These notes report only estimates from a machine-learned model of what the named methods would give, not calculations or measurements. Some random noise has been added.

Our estimated r2SCAN estimate of the segregation energy (negative when the best interface site is more stable than a site inside the semiconductor) for Ga on the Ge sublattice at the junction of Zr2Si and Ge(001) (remark: an idealized interface) is about -0.5 eV.
The entry for the vacancy-dopant cluster Ge3CV in Si (Fd-3m) (remark: all defects neutral) records the estimated HSE06 cumulative binding energy as 1.81 eV.
Within the estimated HSE06 approximation, the defect-pair binding energy for Ta at a site normally held by Si directly beside the Cr_Si substitutional defect in silicon (remark: all defects neutral) takes the value 2.70 eV.
Q: What is the estimated r2SCAN solute segregation energy (energy with the dopant at its preferred interface site less that with it in the semiconductor) for the Be-on-Ge substitution at the buried interface of amorphous Al2Si2O7-covered Ge(001) (remark: an idealized interface; a learned potential made the glass)? A: about -3.14 eV.
If estimated r2SCAN is used for the Se-on-Ge substitution at the junction of Mo3Si and Ge(001) (remark: an idealized interface), the resulting interfacial segregation energy (energy at the preferred interface site, taking the semiconductor interior as zero) is about -2.14 eV.
For an interstitial O atom placed at the Cr-on-Ge(111) interface (remark: an idealized interface), we find the estimated r2SCAN segregation energy per atom (most stable interface position minus a position inside the semiconductor) to be -1.12 eV.
Modelling K(110) in contact with WSi2(001) (molybdenum disilicide structure) across an interface containing a sheet density of 1.1e15 Ti atoms per cm² (remark: this method has passed no lab check, and failed one on pairs that react) with estimated r2SCAN+rVV10, one finds that the relaxed work of adhesion is about 1.2 J/m².
